Rh4Pt4Sn (I4/mmm); ML-r2SCAN; resistivity times mean free path: 7 ×10⁻¹⁶ Ω m²
cubic Ni5AgSe8 (F-43m, cubic); ML-r2SCAN; resistivity times mean free path: 24 ×10⁻¹⁶ Ω m²
hexagonal Hf6NiAs2 (P-62m, hexagonal); ML-r2SCAN; resistivity times mean free path: 17 ×10⁻¹⁶ Ω m²
monoclinic Ca2Ru2Zn3In (Cm, monoclinic); ML-r2SCAN; resistivity times mean free path: 21 ×10⁻¹⁶ Ω m²
rhombohedral SrNi2Si (R-3m, rhombohedral); ML-r2SCAN; resistivity times mean free path: 11 ×10⁻¹⁶ Ω m²
trigonal Hf7Zn8CrCo12 (P3m1, trigonal); ML-r2SCAN; resistivity times mean free path: 31 ×10⁻¹⁶ Ω m²
orthorhombic Y6Zn5Ga (Cmmm, orthorhombic); ML-r2SCAN; resistivity times mean free path: 16 ×10⁻¹⁶ Ω m²
monoclinic Sc4Ag2TePt (P2/m, monoclinic); ML-r2SCAN; resistivity times mean free path: 18 ×10⁻¹⁶ Ω m²
cubic Pt3Cu (Pm-3m, cubic); ML-r2SCAN; resistivity times mean free path: 7 ×10⁻¹⁶ Ω m²
tetragonal RhCr3 (I4/mmm, tetragonal); ML-r2SCAN; resistivity times mean free path: 14 ×10⁻¹⁶ Ω m²
tetragonal Nb6MoMn (I4/mmm, tetragonal); ML-r2SCAN; resistivity times mean free path: 9 ×10⁻¹⁶ Ω m²
tetragonal MgZn7GaAu7 (P4/mmm, tetragonal); ML-r2SCAN; resistivity times mean free path: 10 ×10⁻¹⁶ Ω m²
orthorhombic In5Al (Imm2, orthorhombic); ML-r2SCAN; resistivity times mean free path: 9 ×10⁻¹⁶ Ω m²
trigonal Au12Zn3In (P3_1, trigonal); ML-r2SCAN; resistivity times mean free path: 12 ×10⁻¹⁶ Ω m²
orthorhombic La2TaPt2Al (Ibam, orthorhombic); ML-r2SCAN; resistivity times mean free path: 17 ×10⁻¹⁶ Ω m²
trigonal PuHf8Zr7Ni16S48 (P3m1, trigonal); ML-r2SCAN+rVV10; resistivity times mean free path: 171 ×10⁻¹⁶ Ω m²
orthorhombic Y3MgIr2 (Pmc2_1, orthorhombic); ML-r2SCAN; resistivity times mean free path: 26 ×10⁻¹⁶ Ω m²
hexagonal Mg9Al9CuB6Pt4 (P-62m, hexagonal); ML-r2SCAN; resistivity times mean free path: 20 ×10⁻¹⁶ Ω m²
monoclinic Mg4CuSe3 (P2/c, monoclinic); ML-r2SCAN+rVV10; resistivity times mean free path: 50 ×10⁻¹⁶ Ω m²
tetragonal Ba2Pt7Ge (P-4m2, tetragonal); ML-r2SCAN; resistivity times mean free path: 23 ×10⁻¹⁶ Ω m²
rhombohedral La8GeSe3Pt4 (R-3m, rhombohedral); ML-r2SCAN; resistivity times mean free path: 33 ×10⁻¹⁶ Ω m²
VIn2Co3Ir5 (R3m); ML-r2SCAN; resistivity times mean free path: 16 ×10⁻¹⁶ Ω m²
tetragonal MgPd4Al3 (P4/mmm, tetragonal); ML-r2SCAN; resistivity times mean free path: 9 ×10⁻¹⁶ Ω m²
orthorhombic Pu2O2Br5 (Cmmm, orthorhombic); ML-r2SCAN+U; resistivity times mean free path: 108 ×10⁻¹⁶ Ω m²